Within ML-r2SCAN+U, V2Mg3O5 in R-3m is found to have a hole effective mass mh* of 7.1 m_0.
Ti4Bi4BaO15 in Cm was studied in ML-r2SCAN, where its hole effective mass mh* equals 3.08 m_0.
Within ML-r2SCAN, RbBiBaF6 in P312 is found to have a hole effective mass mh* of 10.7 m_0.
LiH3As2O7 in C2/m was studied in ML-r2SCAN, where its hole effective mass mh* equals 8.1 m_0.
C3H9NOSi in P21/c was studied in ML-r2SCAN+rVV10, where its hole effective mass mh* equals 8.1 m_0.
Within ML-r2SCAN+U+rVV10, ZnFe2(MoO4)4·14H2O in P-1 is found to have a hole effective mass mh* of 16.9 m_0.
ordered Na1.75Li0.25Pb2O3 in P1 (carriers: holes) was studied in ML-HSE06 with spin-orbit coupling where it matters, averaged at 300 K, over all directions, where its average hole effective mass (HSE06) equals 1.08 m_0.
Within ML-r2SCAN+rVV10, GdSeI in P21/c is found to have a hole effective mass mh* of 0.96 m_0.
Within ML-r2SCAN, CsSrInO3 in Cmcm is found to have a hole effective mass mh* of 3.10 m_0.
Within ML-r2SCAN, TaAlO4 in Pnc2 is found to have a hole effective mass mh* of 2.78 m_0.
Within ML-r2SCAN+rVV10, C8H11ClN4S in P-1 is found to have a hole effective mass mh* of 8.8 m_0.
Within ML-r2SCAN+U+rVV10, SrMnKCl5 in C2/c is found to have a hole effective mass mh* of 6.7 m_0.
Within ML-r2SCAN+rVV10, ZnOsP2S6 in C2 is found to have a hole effective mass mh* of 1.35 m_0.
Within ML-r2SCAN+rVV10, GdNaCs2Cl6 in Fm-3m is found to have a hole effective mass mh* of 2.63 m_0.
Within ML-r2SCAN+U, TiNiSr3O6 in R-3c is found to have a hole effective mass mh* of 6.2 m_0.
Mo2V3KO14 in C2/m was studied in ML-r2SCAN, where its hole effective mass mh* equals 4.5 m_0.